Machine-learning estimates.

ML-r2SCAN meta-GGA run on tetragonal Cu₆La₅Ba (P4bm) finished: plasma frequency = 3.85 eV
ML-r2SCAN meta-GGA run on Mo3GaB3 (Cmcm) finished: plasma frequency = 3.90 eV
ML-r2SCAN meta-GGA run on cubic Pt₂Pr (Fd-3m) finished: plasma frequency = 3.46 eV
ML-r2SCAN meta-GGA run on monoclinic ZnAu₂Sr₂ (C2/m) finished: plasma frequency = 3.32 eV
ML-r2SCAN meta-GGA run on tetragonal InAgHf₂ (P4/mmm) finished: plasma frequency = 4.70 eV
ML-r2SCAN meta-GGA run on tetragonal NiZr₂ (I4/mcm) finished: plasma frequency = 3.10 eV
ML-r2SCAN meta-GGA run on orthorhombic Rh₂IrV₅Ta (Amm2) finished: plasma frequency = 3.03 eV
ML-r2SCAN meta-GGA run on orthorhombic AuNiMg₄Hf₂Ca₉ (Imm2) finished: plasma frequency = 2.14 eV
ML-r2SCAN meta-GGA run on Ca8Al4Ni9Ag3 (I4/mcm) finished: plasma frequency = 2.66 eV
ML-r2SCAN+rVV10 run on trigonal Hg₃Ag₂Zn₃Li₁₀Sb₈ (P3m1) finished: plasma frequency = 1.12 eV
ML-r2SCAN meta-GGA run on orthorhombic RhPtIrMg₈ (Immm) finished: plasma frequency = 4.98 eV
ML-r2SCAN meta-GGA run on Pt3CuAg2 (P-31m) finished: plasma frequency = 6.82 eV
ML-r2SCAN meta-GGA run on orthorhombic GaPdIrMg (Pmmm) finished: plasma frequency = 5.29 eV
ML-r2SCAN meta-GGA run on rhombohedral AgZn₂Nb₂Li₄ (R3m) finished: plasma frequency = 4.08 eV
ML-r2SCAN meta-GGA run on monoclinic ordered Ti₃Ga₁.₅Al₀.₅ (P2₁/m) finished: plasma frequency = 1.66 eV
ML-r2SCAN meta-GGA run on orthorhombic V₄AsN₂ (Cmcm) finished: plasma frequency = 2.49 eV
ML-r2SCAN, from the Fermi surface run on triclinic Ni₂Sc₃ (P-1) finished: mean plasma frequency = 2.03 eV
ML-r2SCAN meta-GGA run on La20Ga2Ir15Pd3 (Pmm2) finished: plasma frequency = 2.33 eV
ML-r2SCAN meta-GGA run on Y8Ga24Co3Ni (Cmmm) finished: plasma frequency = 2.99 eV
ML-r2SCAN+rVV10, from the Fermi surface run on Ba7Dy3O2 (P2) finished: mean plasma frequency = 1.12 eV
ML-r2SCAN meta-GGA run on orthorhombic Pt₆Pd₄₂Ti₈YCa₇ (Cmmm) finished: plasma frequency = 2.76 eV
ML-r2SCAN meta-GGA run on monoclinic NiFe₇Ti₅Hf₅ (Cm) finished: plasma frequency = 2.27 eV
ML-r2SCAN meta-GGA run on orthorhombic Al₂GaPd₅ (Pmma) finished: plasma frequency = 4.51 eV
ML-r2SCAN meta-GGA run on tetragonal BiMg₄Ba₂Te₄As (P-4m2) finished: plasma frequency = 3.03 eV